Surrogate-model predictions for possibly hypothetical materials

crystal & space group & theory & predicted energy band gap [eV] \\
\hline
NiThP3 & P2/m, monoclinic & ML-r²SCAN & 0.0 \\